ML-r²SCAN+rVV10 predicts that CaBa<sub>2</sub>Se<sub>3</sub> in P-3m1 has a widest phonon gap of 2 cm-1.
ML-DFT-r2SCAN gives Li2CeYSe4 in P2/m a widest phonon gap of 3 cm-1.
ML-DFT-r2SCAN predicts that RhLaBa<sub>3</sub>O<sub>6</sub> in R-3c has a widest phonon gap of 6 cm-1.
ML-DFT-r2SCAN predicts that Lu<sub>2</sub>Cl<sub>3</sub> in C2/c has a widest phonon gap of 15 cm-1.
ML-DFT-r2SCAN gives Ag<sub>2</sub>GaPaCa<sub>6</sub>O<sub>12</sub> in P2<sub>1</sub>/c a widest phonon gap of 10 cm-1.
ML-r²SCAN+rVV10 gives In<sub>2</sub>Ta<sub>3</sub>S<sub>7</sub> in Amm2 a widest phonon gap of 26 cm-1.
ML-DFT-r2SCAN gives Nb<sub>7</sub>HfGe<sub>16</sub> in P6<sub>3</sub>/mmc a widest phonon gap of 0 cm-1.
ML-r²SCAN+rVV10 predicts that Te3P8S3 in Fdd2 has a widest phonon gap of 53 cm-1.
ML-r²SCAN+rVV10 gives W<sub>2</sub>MoO<sub>9</sub> in P-1 a widest phonon gap of 90 cm-1.
ML-r²SCAN+U predicts that Fe<sub>2</sub>AlSc<sub>3</sub>O<sub>12</sub> in I-42d has a widest phonon gap of 111 cm-1.
ML-DFT-r2SCAN predicts that Sr3CaGaSi3NO10 in P-1 has a widest phonon gap of 141 cm-1.
ML-DFT-r2SCAN predicts that MgP<sub>2</sub>O<sub>4</sub> in P4<sub>2</sub>/mbc has a widest phonon gap of 53 cm-1.
ML-r²SCAN+U+rVV10 predicts that CoAl<sub>2</sub>F<sub>8</sub> in P-1 has a widest phonon gap of 10 cm-1.
ML-r²SCAN+U gives MnK<sub>2</sub>F<sub>4</sub> in P-3m1 a widest phonon gap of 21 cm-1.
ML-DFT-r2SCAN predicts that Nd2CuFe8O16 in P21/c, #14 has a widest phonon gap of 7 cm-1.
ML-r²SCAN+U predicts that BaSr3Co4O12 in P1 has a widest phonon gap of 9 cm-1.